| compound | space group | case | functional | remark | defect formation energy E^f for a mid-gap Fermi level [eV] |
|---|---|---|---|---|---|
| Sr<sub>3</sub>Ga<sub>3</sub>SbSi<sub>2</sub>O<sub>14</sub> | #150 | H<sub>i</sub>, Δμ at the growth limit of lowest defect ΔH<sub>f</sub> | ML-r2SCAN with HSE06 band edges | further charges may be stable | 0.47 |